Values estimated by a neural network for real and hypothetical materials (not calculations).

crystal; space group; case; method; remark; result
amorphous As₁₄Ge₁₈Al₆₀Se₈; -; -; ML-r2SCAN+rVV10; a learned potential made the glass; mass per unit volume 3.9 g/cm3
Ti₃MnCu₂Sn₃; P6̄2m, no. 189; -; ML-r²SCAN; -; intraband plasma frequency 1.8 eV
LiSrPuO₅; C2/c, no. 15; -; ML-r2SCAN+U; -; estimated Eg 1.9 eV
amorphous Fe₅₉B₂₉Ti₁₂; -; -; ML-r²SCAN; a learned potential made the glass; formation energy -0.1 eV/atom
MoSSe monolayer (S side down)/TiN(110); -; -; ML-r2SCAN+rVV10 with HSE06 band edges; this method failed a lab check; electron Schottky barrier 0.3 eV
crystalline Ta3WC4 on amorphous Al2O3 with 7 O/nm² between them; -; -; ML-r²SCAN; a learned potential made the glass; unrelaxed Wad 1.7 J m-2
SrSe(100) grown on monoclinic HfO₂(101̄); -; -; ML-r2SCAN+rVV10; this method failed a lab check; ideal work of separation 0.9 J m-2
SrAg2In2; Pnma; -; ML-PBEsol; -; modulus of rigidity 17 GPa
WIr/ZnO(0001̄) Schottky junction; -; -; ML-r²SCAN; -; interface energy per unit area 1.9 J m-2
AgGa₅Te₈; P4̄2m, no. 111; -; ML-r2SCAN+rVV10; -; hole eff. mass 0.6 mₑ
bcc Ta; -; dilute In impurity; ML-r²SCAN; -; solution energy relative to the elemental solute 0.1 eV
C₁₇H₁₃NO₄Ti; P2₁, no. 4; (101)-oriented surface; ML-r2SCAN+rVV10; -; specific surface energy 0.1 J m-2